All values below are estimates from a machine-learned model of what the named method would give, not calculations or measurements. Some random noise has been added.

The work of adhesion (energy per area to part the interface into relaxed surfaces, leaving the impurity where the energy is lower) obtained with ML-predicted DFT (r2SCAN) for the TiN (001)/TiSi2 (001) (C49 type) interface after the addition of 10.5 atoms/nm² of carbon (remark: not checked against measurements) is 0.3 J m⁻².
In the case of tantalum at an interstitial site at the junction of Nb3Ir and Si (111) (remark: an idealized interface), the segregation energy per dopant atom from ML-predicted DFT (r2SCAN) is about -3.0 eV.
Note that the ML-predicted DFT (r2SCAN) interfacial dopant segregation energy for the N_i defect at the junction of Lu3Si5 and Ge (001) (remark: an idealized interface) is -2.7 eV.
In the ML-predicted hybrid DFT (HSE06) description of a vacancy–Fe defect pair (V_Hf–Fe_i) in Hf1 O2 (Pca2_1, No. 29), the binding energy Eb (energy released on pairing) for neutral pair from neutral constituents is 8.94 eV.
The ML-predicted hybrid DFT (HSE06) number for the binding energy of the complex (neutral pair from neutral constituents, energy cost of separating the pair) of a complex of Pt in an interstitial position and a Pd-on-Ge substitution in zincblende GeSi (F-43m, an ordered alloy) is 1.76 eV.
In the case of substitutional germanium on the Si site at the plane of contact between Hf5Ge3 and Si (111) (remark: an idealized interface), the dopant segregation energy (positive if the dopant prefers the semiconductor interior to every interface site) from ML-predicted DFT (r2SCAN) is -0.27 eV.
With the ML-predicted r2SCAN+rVV10 functional, the work of separation (relaxed separated slabs minus the joined interface, per unit area, with the impurity on its preferred side) for CuAu (101)/TiSi2 (010) (C49 type) with 3.2e14 silicon atoms per square centimetre between film and substrate (remark: this method has passed no lab check, and failed one on pairs that react) works out to 2.7 J m⁻².
In the ML-predicted DFT (r2SCAN) description of the Fe (110)/Pt-terminated delafossite-type PtCoO2 (0001) junction incorporating an amount of carbon equivalent to 0.83 ML (remark: not checked against measurements), the interfacial work of separation (both surfaces relaxed, impurity retained by the one that binds it more strongly) is 3.85 J m⁻².
ML-predicted DFT (r2SCAN) segregation energy (energy change on moving the dopant from inside the semiconductor to its most stable interface site) for the Li_i defect sitting between the Ni film and the Si (001) surface (remark: an idealized interface): -1.2 eV.
Entry for interstitial N next to interstitial W in 4H-SiC (P63mc): ML-predicted hybrid DFT (HSE06) binding energy of the complex for neutral defects (positive if bound) = 3.0 eV.
The ML-predicted DFT (r2SCAN) prediction for the segregation energy (negative when the best interface site is more stable than a site inside the semiconductor) of the PdSi/Ge (111) heterointerface hosting one boron atom in an interstitial position (remark: an idealized interface) is -2.93 eV.
Evaluating the interfacial segregation energy for the amorphous Ga2O3/Si (001) heterointerface hosting niobium at an interstitial site (remark: an idealized interface; a learned potential made the glass) with ML-predicted DFT (r2SCAN) gives about -0.1 eV.
ML-predicted DFT (r2SCAN) puts the solute segregation energy (energy with the dopant at its preferred interface site less that with it in the semiconductor) for bismuth occupying one Si site at the junction of amorphous Y2O3 and SiGe (001) (remark: an idealized interface; a learned potential made the glass) at -1.03 eV.
For reference, the ML-predicted hybrid DFT (HSE06) binding energy (positive if they attract) (between neutral defects) for a Ba atom occupying an In lattice site paired with an Y atom occupying a Ga lattice site (Ba_{In}–Y_{Ga}) in indium gallium zinc oxide (No. 10, an ordered alloy) is 0.42 eV.
The ML-predicted hybrid DFT (HSE06) prediction for the binding energy (positive if they attract) (between neutral defects) of O$_{i}$–Au$_{i}$ in cubic scandium(III) oxide is 2.1 eV.
Checked the ML-predicted hybrid DFT (HSE06) Eb (neutral defects, positive = bound) for Ba on Sr's site next to interstitial Na in tetragonal SrTiO3 (I4/mcm) and got 1.1 eV.
